Learned estimates of DFT results for known or invented materials (not calculations):

CoIr$_{3}$Pt [P3m1, no. 156], (0001) slab by ML-r2SCAN => chlorine adsorption energy calculated with the r²SCAN functional -0.6 eV